{"formula": "Hf5MnRh4", "sg": "P4/mmm", "xc": "ML-r2SCAN", "formation enthalpy [eV atom⁻¹]": -0.73}
{"formula": "Y2SiAt2", "sg": "R-3m", "xc": "ML-r2SCAN+rVV10", "formation enthalpy [eV atom⁻¹]": -1.20}
{"formula": "Al7Zn4Fe8Cu", "sg": "P3m1", "xc": "ML-r2SCAN", "formation enthalpy [eV atom⁻¹]": -0.11}
{"formula": "Nb3Mo2Rh", "sg": "Cmmm", "xc": "ML-r2SCAN", "formation enthalpy [eV atom⁻¹]": -0.22}
{"formula": "Zn2InPSe2", "sg": "Imm2", "xc": "ML-r2SCAN+rVV10", "formation enthalpy [eV atom⁻¹]": -0.65}
{"formula": "tetragonal ScNiSn2", "sg": "I4/mmm", "xc": "ML-r2SCAN", "formation enthalpy [eV atom⁻¹]": -0.43}
{"formula": "monoclinic Si2Sn6As15Se5", "sg": "C2/m", "xc": "ML-r2SCAN", "formation enthalpy [eV atom⁻¹]": -0.14}
{"formula": "RaBi2Ta2O9", "sg": "Fmm2", "xc": "ML-HSE06", "formation enthalpy [eV atom⁻¹]": -2.38}
{"formula": "Bi2Se2Cl7", "sg": "P4/n", "xc": "ML-r2SCAN+rVV10", "formation enthalpy [eV atom⁻¹]": -0.87}
{"formula": "triclinic K9Ge6Te2Br10Cl12", "sg": "P-1", "xc": "ML-r2SCAN+rVV10", "formation enthalpy [eV atom⁻¹]": -1.45}
{"formula": "cubic Sr2Au6Si", "sg": "Fm-3m", "xc": "ML-r2SCAN", "formation enthalpy [eV atom⁻¹]": -0.57}
{"formula": "tetragonal Hf2InSb3", "sg": "P-4m2", "xc": "ML-r2SCAN", "formation enthalpy [eV atom⁻¹]": -0.41}